These calculated values have been blurred a little, so none is exact.

The metastable (3+/2+) defect level below the bottom of the conduction band that approximate HSE assigns to a pair made of a vacant O site and a H interstitial defect in rutile SnO₂ (P4₂/mnm, No. 136) is 0.67 eV.
As for B2 YAg (111) deposited on rhombohedral Bi₂Te₃ (0001) (remark: this method failed a lab check: a barrier's change between two metals on one substrate), the electron barrier height with approximate r²SCAN+rVV10 with HSE06 band edges comes out at about -0.82 eV.
The approximate HSE number for the (+/0) defect level above the top of the valence band of a pair made of Al-site Li and Al-site Si in 2H-AlN is about 0.70 eV.
The approximate HSE value of the complex binding energy for neutral pair from neutral constituents (energy cost of separating the pair) for a pair made of O-site N and In-site Sn in monoclinic InGaZnO₄ (P2/m, No. 10, an ordered alloy) is 1.3 eV.
At the approximate r²SCAN level, the (2−/3−) defect level above the top of the valence band for a pair made of Hf-site Nb and an O self-interstitial in monoclinic HfO₂ (remark: the host may rearrange around Nb_Hf–O_i(-3)) is about 4.15 eV.
Modelling a pair made of Si-site B and Si-site Hf in β-Si₃N₄ with approximate HSE, one finds that the complex binding energy for neutral pair from neutral constituents (energy cost of separating the pair) is 0.4 eV.
Property: work of separation with slabs frozen at the interface geometry; system: crystalline Hf₃TaN₄ deposited on a-Al₂O₃, interfacial oxygen 2 nm⁻² (remark: a learned potential made the glass); approximate r²SCAN value: 4.40 J/m².
Question: For the Ti-terminated Ti₃SiC₂ (0001)/CoAl (110) interface, what is the work of separation in approximate r²SCAN+rVV10? Answer: about 5.0 J/m².
For the complex binding energy for Fermi level at the valence band maximum (energy cost of separating the pair) for a pair made of As-site C and B-site Si in zinc-blende BAs, the approximate HSE value is 1.19 eV.
As for the Ti₅Si₃/Si (001) metal-semiconductor junction, with Sr segregated at the interface (remark: this method failed its lab check), the electron barrier height with approximate r²SCAN with HSE06 band edges comes out at about 0.58 eV.
